Machine-learning estimates, not calculations

orthorhombic TiGe$_2$(111) deposited on hexagonal VB$_2$(10$\bar{1}$1) by ML-estimated r2SCAN+rVV10 -> work of separation 2.18 J/m²
tetragonal Sr$_2$TiO$_4$(001) deposited on orthorhombic SrSnO$_3$(001) by ML-estimated r2SCAN+rVV10 -> work of separation 0.94 J/m²
Au(001) on top of RhSi(110) (FeSi structure) by ML-estimated r2SCAN+rVV10 (remark: this method has passed no lab check, and failed one on pairs that react) -> work of separation 2.54 J/m²
hexagonal WC(11$\bar{2}$0) deposited on B2 HoRh(110) by ML-estimated r2SCAN+rVV10 -> work of separation 3.67 J/m²
tetragonal Ba$_2$Nb$_5$O$_9$(001) deposited on cubic KBr(100) by ML-estimated r2SCAN+rVV10 (remark: this method failed a lab check: work of separation) -> work of separation 0.44 J/m²
rutile RuO$_2$(101) deposited on cubic AuZn(110) by ML-estimated r2SCAN+rVV10 -> work of separation 1.74 J/m²
rock-salt TbTe(100) deposited on rhombohedral RbSmO$_2$(0001) by ML-estimated r2SCAN+rVV10 (remark: this method failed a lab check: work of separation) -> work of separation 0.22 J/m²
P-62m TaN(10-10) on Pm-3m SrTl(110) by ML-estimated r2SCAN+rVV10 -> work of separation 2.47 J/m²
TaN(11$\bar{2}$0) [P$\bar{6}$m2] deposited on orthorhombic CaTi$_2$O$_4$(001) by ML-estimated r2SCAN+rVV10 -> work of separation 2.62 J/m²
cubic MgAu(111) deposited on tetragonal Zr$_2$Ni(110) by ML-estimated r2SCAN+rVV10 -> work of separation 2.95 J/m²
CaCu5-type ThIr$_5$(10$\bar{1}$0) deposited on cubic LaZn(110) by ML-estimated r2SCAN+rVV10 -> work of separation 4.1 J/m²
I4/mmm Gd2BiO2(001) on P-4m2 AlInAs2(001) [zincblende (100)] by ML-estimated r2SCAN+rVV10 (remark: this method failed a lab check: work of separation) -> work of separation 1.82 J/m²
trigonal Ti$_2$O(10$\bar{1}$0) deposited on cubic YN(100) by ML-estimated r2SCAN+rVV10 (remark: this method failed a lab check: work of separation) -> work of separation 2.04 J/m²
CuZn(110) on top of HfN(001) (rock salt structure) by ML-estimated r2SCAN+rVV10 (remark: this method has passed no lab check, and failed one on pairs that react) -> work of separation 2.49 J/m²
tetragonal FePt(101) deposited on fcc Pb(100) by ML-estimated r2SCAN+rVV10 -> work of separation 1.95 J/m²
Pm-3m Fe4N(100) on P63/mmc Mg(0001) by ML-estimated r2SCAN+rVV10 -> work of separation 2.51 J/m²